Si3N4 (space group P31c), Ga on Si's site | ML-r2SCAN with HSE06 band edges (remark: further charges may be stable) | transition level above valence band (0/-1) 0.99 eV
FeSrO$_2$ (space group R$\bar{3}$m, No. 166), Fe$_{\mathrm{i}}$ center | ML-HSE06 (remark: further charges may be stable) | transition level above valence band (0/-1) 2.51 eV
MgAl$_{15}$Hf$_7$O$_{40}$P (space group Pm, No. 6), O$_{\mathrm{i}}$ center | ML-HSE06 (remark: further charges may be stable) | transition level above valence band (0/-1) 2.43 eV
Zn5Te3Se2 (space group I-4m2), H on Te's site | ML-r2SCAN with HSE06 band edges (remark: further charges may be stable) | transition level above valence band (0/-1) 0.93 eV
Al$_{10}$ZnO$_{16}$ (space group R3m, No. 160), Ag$_{\mathrm{Al}}$ center | ML-r2SCAN with HSE06 band edges (remark: further charges may be stable) | transition level above valence band (0/-1) 2.43 eV
Ba6Ga2O8(O2) (space group I4/m), K on Ba's site | ML-r2SCAN with HSE06 band edges (remark: further charges may be stable) | transition level above valence band (0/-1) 0.95 eV
Cu2MgSiSe2S2 (space group Fmm2), N on Se's site | ML-DD-RSH-CAM (remark: further charges may be stable) | transition level above valence band (0/-1) 1.24 eV
GeTe$_2$ (space group P2$_1$/c, No. 14), Ga$_{\mathrm{Ge}}$ center | ML-r2SCAN+rVV10 with HSE06 band edges (remark: further charges may be stable) | transition level above valence band (0/-1) 0.11 eV